{"formula": "ZrCu2P", "sg": "I41/amd", "xc": "ML-r2SCAN", "resistivity ρ at 300 K [μΩ·cm]": 32.5}
{"formula": "triclinic AuRh4Ni2Sc", "sg": "P1, No. 1", "xc": "ML-PBEsol", "resistivity ρ at 300 K [μΩ·cm]": 32.2}
{"formula": "orthorhombic Pt5Zn3Na2", "sg": "Cmc21, No. 36", "xc": "ML-r2SCAN", "resistivity ρ at 300 K [μΩ·cm]": 21.9}
{"formula": "orthorhombic PtAu2B", "sg": "Cmcm, No. 63", "xc": "ML-r2SCAN", "resistivity ρ at 300 K [μΩ·cm]": 14.6}
{"formula": "monoclinic Cu5Sc6Ge", "sg": "P2/m, No. 10", "xc": "ML-r2SCAN", "resistivity ρ at 300 K [μΩ·cm]": 48}
{"formula": "trigonal Al2TiMo3Si2", "sg": "P3m1, No. 156", "xc": "ML-PBEsol", "resistivity ρ at 300 K [μΩ·cm]": 41.1}
{"formula": "CaGeN", "sg": "P4/nmm", "xc": "ML-r2SCAN", "resistivity ρ at 300 K [μΩ·cm]": 19.6}
{"formula": "Al3Te2", "sg": "R-3m", "xc": "ML-r2SCAN", "resistivity ρ at 300 K [μΩ·cm]": 24.9}
{"formula": "tetragonal CoNbY", "sg": "I4/mmm, No. 139", "xc": "ML-PBEsol", "resistivity ρ at 300 K [μΩ·cm]": 43.7}
{"formula": "orthorhombic Sn3Np21Y4Te28", "sg": "Immm, No. 71", "xc": "ML-r2SCAN", "resistivity ρ at 300 K [μΩ·cm]": 100}
{"formula": "Zr5C4", "sg": "R-3m", "xc": "ML-r2SCAN", "resistivity ρ at 300 K [μΩ·cm]": 28.8}
{"formula": "triclinic InMnSi", "sg": "P-1, No. 2", "xc": "ML-PBEsol", "resistivity ρ at 300 K [μΩ·cm]": 90}